Predictions of a model fitted to DFT (not first-principles results)

ML-r2SCAN predicts that Fe₇₃B₁₄Co₁₃ metallic glass (remark: a learned potential made the glass) has a bond length (mean) of 2.502 Å.